Estimates, from a fitted model

# ML-estimated thermal conductivity [W/(m K)]; ML-estimated atomic volume [Å³]; ML-estimated Young modulus [GPa]
CuBiSe<sub>2</sub> = 0.76 24.3 50
SiHg<sub>2</sub>Se<sub>4</sub> = 0.62 25.6 45.7
GaSe<sub>3</sub>Ag<sub>3</sub> = 0.32 23.1 36.2
Yb<sub>3</sub>Sn<sub>7</sub> = 20 26.3 77
K<sub>5</sub>RbTe<sub>3</sub> = 1.6 45.6 17.0
NaGd(MoO<sub>4</sub>)<sub>2</sub> = 2.7 13.61 78
Mg4Ag2Hg3GeTe10 = 0.47 30.9 35.8
CuIn<sub>0.96</sub>Ga<sub>0.04</sub>Te<sub>2</sub> = 3.9 29.4 52